# Approximate values from a learned model for real and hypothetical materials

Task: estimate the ML model of a dielectric-dependent hybrid+SOC result for YScO3/PbZr0.25Ge0.75O3 on AgTa0.75Nb0.25O3(001) (remark: this method failed a lab check).
Answer: E_c(PbZr0.25Ge0.75O3) - E_c(YScO3) -2.74 eV

Task: estimate the ML model of a dielectric-dependent hybrid+SOC result for the junction between BaTiO3 and PbZrO3, pseudomorphic on BaSnO3(001) (remark: this method failed a lab check).
Answer: E_c(PbZrO3) - E_c(BaTiO3) 0.94 eV